amorphous Ga32Ge15Te53
functional: ML-r2SCAN+D3
remark: a learned potential made the glass
formation energy: -0.2 eV/atom

non-crystalline Ge-Se-Sb-Te-Si (22 at.% Se, 14 at.% Sb, 9 at.% Te and 8 at.% Si, balance Ge)
functional: ML-r2SCAN+D3
remark: a learned potential made the glass
formation energy: 0.0 eV/atom

non-crystalline SiAlSrON (25.2 at.% Si, 10.2 at.% Al, 1.1 at.% Sr, 57.2 at.% O and 6.4 at.% N)
functional: ML-r²SCAN
remark: a learned potential made the glass
formation energy: -2.7 eV/atom

amorphous Sb33Te67
functional: ML-r2SCAN+D3
remark: a learned potential made the glass
formation energy: 0.0 eV/atom

amorphous Si97Ta3 oxide
functional: ML-r²SCAN
remark: a learned potential made the glass
formation energy: -2.9 eV/atom

amorphous Y51Si36Mg13 oxide
functional: ML-r²SCAN
remark: a learned potential made the glass
formation energy: -3.4 eV/atom

non-crystalline LaSiTiON (32.8 at.% La, 8.5 at.% Si, 1.3 at.% Ti, 34.4 at.% O and 22.9 at.% N)
functional: ML-r²SCAN
remark: a learned potential made the glass
formation energy: -2.5 eV/atom

non-crystalline Se-Si-As (24 at.% Si and 12 at.% As, balance Se)
functional: ML-r2SCAN+D3
remark: a learned potential made the glass
formation energy: -0.3 eV/atom

amorphous As74Se26
functional: ML-r2SCAN+D3
remark: a learned potential made the glass
formation energy: 0.1 eV/atom

non-crystalline Te-Sb-Ge-Ga (32 at.% Sb, 12 at.% Ge and 7 at.% Ga, balance Te)
functional: ML-r2SCAN+D3
remark: a learned potential made the glass
formation energy: 0.0 eV/atom

amorphous Ge50Se21Te29
functional: ML-r2SCAN+D3
remark: a learned potential made the glass
formation energy: 0.0 eV/atom

amorphous As14Ge24S51Sb11
functional: ML-r2SCAN+D3
remark: a learned potential made the glass
formation energy: -0.2 eV/atom

non-crystalline SiSrON (26.3 at.% Si, 16.1 at.% Sr, 35.7 at.% O and 21.9 at.% N)
functional: ML-r²SCAN
remark: a learned potential made the glass
formation energy: -2.4 eV/atom

amorphous Y39Si39Al22 oxide
functional: ML-r²SCAN
remark: a learned potential made the glass
formation energy: -3.3 eV/atom

non-crystalline Se-As-Te-Si (33 at.% As, 13 at.% Te and 8 at.% Si, balance Se)
functional: ML-r2SCAN+D3
remark: a learned potential made the glass
formation energy: -0.1 eV/atom

amorphous Al45Sb35Ta15Mg5 oxide
functional: ML-r²SCAN
remark: a learned potential made the glass
formation energy: -2.6 eV/atom

non-crystalline silicon scandium oxide (Si$_{0.95}$Sc$_{0.05}$O$_{1.975}$)
functional: ML-r²SCAN
remark: a learned potential made the glass
formation energy: -2.9 eV/atom

non-crystalline As-S-Sb (43 at.% S and 5 at.% Sb, balance As)
functional: ML-r2SCAN+D3
remark: a learned potential made the glass
formation energy: 0.0 eV/atom

amorphous S81Ti12Mg7 oxynitride with 31% N
functional: ML-r²SCAN
remark: a learned potential made the glass
formation energy: -1.7 eV/atom

non-crystalline magnesium aluminum silicon titanium oxide (Al/(Mg+Al+Si+Ti) = 0.23, Si/(Mg+Al+Si+Ti) = 0.17, Ti/(Mg+Al+Si+Ti) = 0.02)
functional: ML-r²SCAN
remark: a learned potential made the glass
formation energy: -3.0 eV/atom

amorphous As66Al34 oxide
functional: ML-r²SCAN
remark: a learned potential made the glass
formation energy: -2.3 eV/atom

non-crystalline Sb-Te-Se-Si (34 at.% Te, 12 at.% Se and 6 at.% Si, balance Sb)
functional: ML-r2SCAN+D3
remark: a learned potential made the glass
formation energy: 0.0 eV/atom

amorphous Sr56Al26Si18 oxide
functional: ML-r²SCAN
remark: a learned potential made the glass
formation energy: -3.2 eV/atom

amorphous As44Ge10Te46
functional: ML-r2SCAN+D3
remark: a learned potential made the glass
formation energy: 0.1 eV/atom